Estimates for ideal, clean interfaces

Within ML-predicted r2SCAN+rVV10, YGa2(0001) on top of V2B3(010) is found to have an ideal work of separation (W_sep) of 3.28 J/m2.
ZrS(001) on top of HfSi(110) was studied in ML-predicted r2SCAN+rVV10, where its ideal work of separation (W_sep) equals 1.3 J/m2.
Within ML-predicted r2SCAN+rVV10, the ZrO2(100) (polar orthorhombic hafnia structure)/La(111) interface (remark: this method failed a lab check: a work of adhesion's change between two substrates) is found to have a separation work of 1.8 J/m2.
Within ML-predicted r2SCAN+rVV10, Ba2MgWO6(100) on top of CsPbCl3(100) is found to have an ideal work of separation (W_sep) of 1.05 J/m2.
bcc W(110) on top of Bi2GeTe4(0001) was studied in ML-predicted r2SCAN+rVV10 (remark: this method failed a lab check: work of separation), where its ideal work of separation (W_sep) equals 1.9 J/m2.
Within ML-predicted r2SCAN+rVV10, HfH2(101) on top of RhSi(111) is found to have an ideal work of separation (W_sep) of 3.18 J/m2.
the YAlO3(100) (orthorhombic perovskite structure)/Ca(111) interface was studied in ML-predicted r2SCAN+rVV10 (remark: this method failed a lab check: a work of adhesion's change between two substrates), where its separation work equals 1.17 J/m2.
ThSe(100) on top of Cu(110) was studied in ML-predicted r2SCAN+rVV10, where its ideal work of separation (W_sep) equals 1.86 J/m2.
Within ML-predicted r2SCAN+rVV10, Pd(111) on top of CaIn2P2(0001) (remark: this method failed a lab check: work of separation) is found to have an ideal work of separation (W_sep) of 2.98 J/m2.
Within ML-predicted r2SCAN+rVV10, Nb4AlC3(0001) on top of cubic GaN(111)A (remark: this method failed a lab check: work of separation) is found to have an ideal work of separation (W_sep) of 4.84 J/m2.
RuSi(100) on top of NaH(100) was studied in ML-predicted r2SCAN+rVV10, where its ideal work of separation (W_sep) equals 1.44 J/m2.
Ru(10-10) on top of cubic ZnS(100) was studied in ML-predicted r2SCAN+rVV10 (remark: this method failed a lab check: work of separation), where its ideal work of separation (W_sep) equals 2.46 J/m2.
P4/nmm HfSiS(001) on P63/mmc Be(10-11) was studied in ML-predicted r2SCAN+rVV10, where its ideal work of separation (W_sep) equals 0.55 J/m2.
the Mo2B(101) (CuAl2 structure)/Cd(0001) interface was studied in ML-predicted r2SCAN+rVV10 (remark: this method has passed no lab check, and failed one on pairs that react), where its separation work equals 2.4 J/m2.
the MoN-terminated MoN(11−20) (δ-MoN structure)/Al(111) interface was studied in ML-predicted r2SCAN+rVV10 (remark: this method has passed no lab check, and failed one on pairs that react), where its separation work equals 3.2 J/m2.
Within ML-predicted r2SCAN+rVV10, CoSi2(111) on top of Sc2C(01-11) is found to have an ideal work of separation (W_sep) of 3.07 J/m2.
HoTl(110) on top of Pd7Se2(001) was studied in ML-predicted r2SCAN+rVV10, where its ideal work of separation (W_sep) equals 3.16 J/m2.
P-3m1 Co2AlSi2(0001) on I41md TaAs(103) was studied in ML-predicted r2SCAN+rVV10, where its ideal work of separation (W_sep) equals 1.94 J/m2.
Pm-3m TbMg(100) on P2/c InTaO4(110) was studied in ML-predicted r2SCAN+rVV10 (remark: this method failed a lab check: work of separation), where its ideal work of separation (W_sep) equals 3.22 J/m2.
Within ML-predicted r2SCAN+rVV10, MoSi2(101) on top of LiZn(110) is found to have an ideal work of separation (W_sep) of 2.48 J/m2.
Within ML-predicted r2SCAN+rVV10, Pm-3n Mo3Ge(110) on Cmce Ga(111) is found to have an ideal work of separation (W_sep) of 4.33 J/m2.
Within ML-predicted r2SCAN+rVV10, Li(110) on top of NbAs2(20-1) is found to have an ideal work of separation (W_sep) of 2.27 J/m2.
Within ML-predicted r2SCAN+rVV10, Fm-3m LaH2(111) on Pm-3n V3Sb(100) is found to have an ideal work of separation (W_sep) of 2.02 J/m2.
Within ML-predicted r2SCAN+rVV10, LaH2(110) on top of ThS2(100) (remark: this method failed a lab check: work of separation) is found to have an ideal work of separation (W_sep) of 1.35 J/m2.